# Neural-network predictions for known or invented materials (not first-principles results)

According to ML-r2SCAN with HSE06 band edges, a Li substitutional on Zn in ordered ZnSnSb<sub>0.5</sub>P<sub>1.5</sub> in C2, no. 5 (optimal growth conditions for forming the defect) (remark: further charges may be stable) has a defect formation energy at mid-gap of 0.51 eV.

At the ML-r²SCAN level, Ba2 N1 O6 Sc8 Te4 in Cm, no. 8 shows an E<sub>f</sub> of -2.59 eV/atom.

At the ML-HSE level, Li2O2 in Pbca shows an estimated VBM–CBM gap of 5.25 eV.

At the ML-r²SCAN level, glassy 80.4SiO<sub>2</sub>-8.7B<sub>2</sub>O<sub>3</sub>-10.9ZrO<sub>2</sub> (mol%) (remark: a learned potential made the glass) shows an ε(0) of 4.48.

According to ML-r2SCAN with HSE06's shift, glassy 47.9ZnO-23.4GeO<sub>2</sub>-22.3WO<sub>3</sub>-6.4Al<sub>2</sub>O<sub>3</sub> (mol%) (remark: a learned potential made the glass; this method failed a lab check) has an estimated optical band gap (Tauc) of 4.21 eV.

At the ML-r2SCAN, quasi-harmonic to first order level, Ga2 Ni7 O10 in Cm, no. 8 shows a mean linear thermal expansion coefficient at 300 K from r2SCAN of 8.2 ppm/K.

At the ML-r2SCAN with HSE06 band edges level, a N substitutional on O in Ba2 La1 O6 Ta1 in P2<sub>1</sub>/c, no. 14 (optimal growth conditions for forming the defect) (remark: further charges may be stable) shows a defect formation energy at mid-gap of 1.44 eV.

At the ML-r²SCAN level, AlGaN<sub>2</sub> (10-10) covered by V<sub>2</sub>B<sub>3</sub> shows an interfacial energy σ of 2.52 J m-2.

At the ML-r²SCAN level, the (10-10) surface of BiNbO4 in P32 (from the bulk band edges) shows an ionisation energy of 6.86 eV.

At the ML-r²SCAN level, Zr2Si on Ga2AsP(110) shows an interfacial energy σ of 0.33 J m-2.

According to ML-r²SCAN, Mn9 Ni18 Sb16 Ta1 in P4/mmm, no. 123 has a bulk elastic modulus of 112 GPa.

According to ML-r2SCAN with HSE06 band edges, CdS (0001) covered by VZn<sub>3</sub> (remark: this method failed a lab check) has a Schottky barrier Φ<sub>n</sub> of 0.07 eV.

According to ML-r²SCAN, NaLaMo2O8 in I-4 has a m<sub>h</sub>* of 3.8 mₑ.

According to ML-r2SCAN+rVV10, glassy Sb<sub>35</sub>Ge<sub>24</sub>Te<sub>41</sub> (remark: a learned potential made the glass) has a modulus of elasticity in tension of 27.3 GPa.

According to ML-r2SCAN and r2SCAN+rVV10, BaSn2Te3 in C2/c has a low-frequency dielectric constant of 71.

According to ML-r2SCAN+rVV10 with HSE06 band edges, a tetragonal TiAl<sub>3</sub> (001) contact to monoclinic AlNbO<sub>4</sub> (110) (remark: this method failed a lab check) has a Schottky barrier Φ<sub>n</sub> of 0.76 eV.

According to ML-r²SCAN, Al1 C1 Sc1 Ti2 in P4/mmm, no. 123 has an intraband plasma energy at the r2SCAN level of 3.13 eV.

At the ML-r2SCAN+rVV10 level, the K2 Re3 S6 (10-1) surface in C2/c, no. 15 shows an ionisation energy of 4.17 eV.

According to ML-r2SCAN with hybrid band edges, the amorphous Ga<sub>0.7</sub>Zr<sub>0.3</sub>O<sub>1.65</sub>/monolayer WSe<sub>2</sub> interface (remark: a learned potential made the glass; this method failed a lab check) has a CBO (Ga<sub>0.7</sub>Zr<sub>0.3</sub>O<sub>1.65</sub> relative to WSe<sub>2</sub>) of 0.16 eV.

According to ML-r²SCAN, Cd1 O8 S2 Si1 in C2/m, no. 12 has an E<sub>f</sub> of -1.66 eV/atom.

At the ML-r²SCAN level, Al2 Fr14 Hg7 O17 in P4<sub>2</sub>2<sub>1</sub>2, no. 94 shows a low-frequency dielectric constant of 9.5.

At the ML model of a dielectric-dependent hybrid + spin-orbit coupling level, the junction between BiAlO<sub>3</sub> and Ca<sub>0.5</sub>Pb<sub>0.5</sub>Hf<sub>0.25</sub>Ge<sub>0.75</sub>O<sub>3</sub>, (001) orientation, at the in-plane lattice constant of SrTiO<sub>3</sub> (remark: this method failed a lab check) shows a conduction-band offset (Ca<sub>0.5</sub>Pb<sub>0.5</sub>Hf<sub>0.25</sub>Ge<sub>0.75</sub>O<sub>3</sub> minus BiAlO<sub>3</sub>) of 1.22 eV.

At the ML-r2SCAN with HSE06 band edges level, 6H-SiC (0001) covered by Ti<sub>2</sub>Ga (remark: this method failed a lab check) shows a Schottky barrier Φ<sub>n</sub> of 0.69 eV.

At the ML-r2SCAN with HSE06's shift level, amorphous As12Se82Te6 (remark: a learned potential made the glass; this method failed a lab check) shows an estimated optical band gap (Tauc) of 1.31 eV.